ML estimates for real and hypothetical materials (not simulated directly):

With ML-r²SCAN+rVV10, we obtain for the Pd(111)/NbSi$_{2}$(11−21) (C40 type) interface (remark: this method failed a lab check) a work of adhesion (capped at twice the metal surface energy) of 3.8 J m-2. With ML-r²SCAN+rVV10, we obtain for the Sn(100)/TiC(001) (rock salt type) interface (remark: this method failed a lab check) a work of adhesion (capped at twice the metal surface energy) of 1.2 J m-2. With ML-r²SCAN+rVV10, we obtain for the Ce(111)/B-terminated Mo$_{2}$B(001) (CuAl2 type) interface (remark: this method failed a lab check) a work of adhesion (capped at twice the metal surface energy) of 2.9 J m-2. With ML-r²SCAN+rVV10, we obtain for the Cu(111)/ZrO$_{2}$(111) (baddeleyite structure) interface (remark: this method failed a lab check) a work of adhesion (capped at twice the metal surface energy) of 1.0 J m-2.